These notes report only estimates from a machine-learned model of what the named methods would give, not calculations or measurements. Some random noise has been added.

Result for the Lu3Si5/Ge(110) interface with a single Bi atom replacing Ge (remark: an idealized interface), surrogate r2SCAN level, segregation energy (negative when the best interface site is more stable than a site inside the semiconductor): -1.4 eV.
Estimated segregation energy per atom (most stable interface position minus a position inside the semiconductor) for an interstitial vanadium atom sitting between the amorphous Si0.7Ge0.3O2 film and the Si(001) surface (remark: an idealized interface; a learned potential made the glass) (surrogate r2SCAN): about 0.15 eV.
Our surrogate r2SCAN estimate of the segregation energy per atom (most stable interface position minus a position inside the semiconductor) for N substituting for Si at an interface site in the amorphous Si0.9Ge0.1O2/Si(001) stack (remark: an idealized interface; a learned potential made the glass) is -1.9 eV.
For Mg on the Ge sublattice at the buried interface of RuO2-covered Ge(001) (remark: an idealized interface), the surrogate r2SCAN interface segregation energy (lowest-energy interface site minus semiconductor bulk site) is about -3.8 eV.
For reference, the surrogate r2SCAN best-site segregation energy for Te at a site normally held by Si at the interface of Si(001) with an overlayer of amorphous Ga0.7La0.3O1.5 (remark: an idealized interface; a learned potential made the glass) is -1.4 eV.
If surrogate r2SCAN is used for one Ag atom in an interstitial position where RhSi (FeSi type) meets SiGe(110) (remark: an idealized interface), the resulting dopant segregation energy (positive if the dopant prefers the semiconductor interior to every interface site) is -2.4 eV.
The predicted segregation energy for an interstitial Cl atom sitting between the Ta5B6 film and the Si(110) surface (remark: an idealized interface), using surrogate r2SCAN, is -2.9 eV.
